Estimates for ideal, clean interfaces

{"compound": "film of hexagonal TaB2(10-11) on hexagonal Ru(0001)", "method": "estimated r²SCAN+rVV10", "work of separation [J/m²]": 4.21}